Estimates, from a fitted model

Columns: ML-estimated band gap [eV]; ML-estimated Vickers hardness [gigapascals]; ML-estimated formation enthalpy [eV/atom]; ML-estimated static relative permittivity; ML-estimated thermal conductivity [W/(cm K)]
Ga0.8Cd0.4Te0.2Sb0.6 = 0.64 2.6 -0.21 19.1 0.0239
Ga1.74Sb0.26Te0.3 = 0.77 2.3 -0.16 22.6 0.103
La0.52Y0.48H3 = 2.25 5.2 -0.62 21.4 0.0377
ClLaO9V2 = 3.10 3.3 -2.2 10.3 0.0175
AsBr2NaO8 = 4.58 2.2 -0.49 7.7 0.0146
La4O4S4Ti = 1.40 4.7 -3.1 29.6 0.0151
YPd0.75Co0.25Bi = 0.11 3.9 -0.9 23.1 0.0180
H3NaO6S2 = 6.66 1.7 -1.3 5.6 0.0144